Provenance: each value below was estimated by a machine-learned model emulating the named method, and none was calculated or measured. Some random noise has been added.

System: monolayer WSe2 containing the Li-on-W substitution and one Ti atom adsorbed on the sheet as nearest neighbours; functional: surrogate HSE06; defect binding energy (pair and separate parts all uncharged, positive means bound): about 5.5 eV.
For a system consisting of the 1NN complex of one Ni atom in an interstitial position with the Cl_O substitutional defect in TiO2 (I41/amd), the surrogate HSE06 complex binding energy (sum of the two neutral formation energies minus that of the neutral pair) is about -0.6 eV.
If you need the binding energy (cost of moving the two defects far apart, all species neutral) for the nearest-neighbour configuration of substitutional Hf on the In site and an interstitial Au atom in bixbyite In2O3, surrogate HSE06 gives 0.17 eV.
Note on Ag at an interstitial site paired with a single Ag interstitial at nearest-neighbour distance in diamond: neutral-state binding energy with surrogate HSE06 is about 3.08 eV.
Question: For the nearest-neighbour configuration of Ti substituting for Ga and Se at a site normally held by As in GaAs (remark: all defects neutral), what is the defect-defect binding energy in surrogate HSE06? Answer: 0.4 eV.
For a system consisting of La substituting for Ga next to P occupying one Ga site in GaN (P63mc) (remark: all defects neutral), the surrogate HSE06 defect-pair binding energy is 1.7 eV.
If you need the pairing energy (isolated neutral defects minus neutral pair, positive if bound) for Y at a site normally held by In immediately neighbouring Na at a site normally held by In in In0.5Ga0.5As, with In and Ga in alternate (001) planes (the real alloy is mostly random), surrogate HSE06 gives about 0.0 eV.
For the Bi-on-Te substitution with a vacant Mo site as its nearest neighbour in monolayer MoTe2 (remark: all defects neutral), the defect-defect binding energy at the surrogate HSE06 level of theory is about 1.29 eV.
When substitutional N on the S site adjacent to Mg occupying one Mo site in bulk 2H-MoS2 is treated with surrogate HSE06, the binding energy (cost of moving the two defects far apart, all species neutral) is about 0.3 eV.
With the surrogate HSE06 functional, the binding energy (neutral pair relative to its separate neutral parts, positive if bound) for a complex of the Cu interstitial and interstitial Au at nearest-neighbour separation in rutile GeO2 works out to 1.8 eV.
Based on surrogate HSE06, the defect binding energy (pair and separate parts all uncharged, positive means bound) for an extra Li atom between lattice sites trapped at the N vacancy in orthorhombic Si2N2O is estimated at 4.1 eV.
Entry for zinc-blende GaP with Si substituting for Ga sitting right next to H at a site normally held by P: surrogate HSE06 binding energy (cost of moving the two defects far apart, all species neutral) = 1.41 eV.
The surrogate HSE06 prediction for the binding energy (cost of moving the two defects far apart, all species neutral) of the 1NN complex of the Cu-on-In substitution with a single H atom replacing P in InP is 1.7 eV.
The association energy (energy released on pairing, with all species neutral) that surrogate HSE06 assigns to a single O vacancy and Sc occupying one Al site on neighbouring sites in Al2O3 (R-3c) is 0.1 eV.
Question: For a single F atom replacing O with the Li interstitial as its nearest neighbour in bixbyite Sc2O3, what is the neutral-pair binding energy in surrogate HSE06? Answer: about 0.6 eV.
With surrogate HSE06, the neutral-pair binding energy (positive when the pair is more stable than its separate neutral parts) for one Hf atom in place of a host In atom and the Au-on-Zn substitution on neighbouring sites in InGaZnO4 is 1.94 eV.
